Estimated by a model fitted to DFT

| Formula | Theory | Remark | Work per unit area to separate the interface into two free surfaces [J m-2] |
|---|---|---|---|
| P63/mmc WSe2(0001)/R-3m RbLaS2(10-14) | surrogate r2SCAN+rVV10 | - | 0.34 |
| C2/m In2Ge2O7(110)/Pm-3m ScF3(110) | surrogate r2SCAN+rVV10 | - | 1.2 |
| Fm-3m Rb2PtCl6(100)/P2/c ScNbO4(010) | surrogate r2SCAN+rVV10 | - | 0.33 |
| I41md TaAs(101)/Cmcm ScSi(001) | surrogate r2SCAN+rVV10 | - | 2.18 |
| P6/mmm BaAg5(10-10) on R-3m RbTmS2(10-14) | surrogate r2SCAN+rVV10 | this method failed a lab check: work of separation | 1.01 |
| Pm-3n V3Sn(111) on P42/mmc PtS(100) | surrogate r2SCAN+rVV10 | this method failed a lab check: work of separation | 3.85 |
| P63/mmc Tm(0001)/Pnnm PtGe2(101) | surrogate r2SCAN+rVV10 | - | 3.61 |
| Pm-3m HoTl(110)/I4/mcm CoSn2(101) | surrogate r2SCAN+rVV10 | - | 1.81 |
| P21/c TaON(111) on Fm-3m NaCl(100) | surrogate r2SCAN+rVV10 | - | 0.44 |
| I4/mmm HfH2(101)/R-3m MgCN2(01-12) | surrogate r2SCAN+rVV10 | this method failed a lab check: work of separation | 0.76 |
| C2/m Zn2V2O7(111)/Pnma MoO3(100) | surrogate r2SCAN+rVV10 | - | 0.25 |
| Pnma ZrPtGe(100)/Fm-3m Co2MnGa(110) | surrogate r2SCAN+rVV10 | - | 3.76 |